Estimates, from a fitted model

PO0.4S0.6 has an ML-estimated bandgap of approximately 3.3 electronvolts.
Slide 4: AlAs0.1Sb0.9 at a glance
ML-estimated bandgap: 1.61 eV
BiOCl₀.₁₃Br₀.₈₇ (P4/nmm, No. 129): ML-estimated band-gap energy = 2.64 electronvolts
As discussed, the ML-estimated band gap of Na0.05Li0.95Cl is 8.43 eV.
Here we consider EuMg₂BiO₆, which has an ML-estimated energy gap of 1.40 eV.
This thesis concerns P2S3, which has an ML-estimated energy gap of 3.11 electronvolts.
In what follows, the ML-estimated forbidden gap of Tl₂SnB₀.₃As₁.₇S₆ is taken as 1.81 eV.
Recall: the ML-estimated band gap of Rb₂MgBr₄ is 6.1 eV.
ML-estimated band-gap energy (Tl₂SnAs₁.₉P₀.₁S₆): 1.93 eV
La₂VCuO₆ has a room-temperature ML-estimated band gap of 1.0 eV.
AgCu₂SbS₄ — ML-estimated band gap energy: 1.19 eV
Cu6PO5Cl has an ML-estimated band gap of 3.42 eV at room temperature.